Estimates for ideal, clean interfaces

hexagonal PrBr₃(101̄0) on trigonal CaMg₂Sb₂(0001) by surrogate r²SCAN+rVV10 => work of separation W_sep 0.33 J m⁻²